Machine-learning estimates, not calculations

| compound | functional | remark | work of separation [J/m^2] |
|---|---|---|---|
| BiCuS2(001) (Pnma) covered by Pd(111) (Fm-3m) | estimated r2SCAN+rVV10 | this method failed a lab check: work of separation | 1.67 |
| ThNiSn(110) (F-43m) covered by CdS(11-20) (P63mc) | estimated r2SCAN+rVV10 | - | 1.59 |
| YP(100) (Fm-3m) covered by MoO2(100) (P42/mnm) | estimated r2SCAN+rVV10 | - | 1 |
| CdGeAs2(101) (I-42d) covered by Cu(110) (Fm-3m) | estimated r2SCAN+rVV10 | this method failed a lab check: work of separation | 1.71 |
| Cu(111) (Fm-3m) covered by YSi2(10-10) (P6/mmm) | estimated r2SCAN+rVV10 | - | 2.49 |
| Ti6O(0001) (P-31c) covered by BaMoO3(111) (Pm-3m) | estimated r2SCAN+rVV10 | - | 2.98 |
| CoSn2(110) (I4/mcm) covered by CoGa(111) (Pm-3m) | estimated r2SCAN+rVV10 | - | 2.77 |
| TaRu(110) (P4/mmm) covered by TiC(100) (Fm-3m) | estimated r2SCAN+rVV10 | - | 3.79 |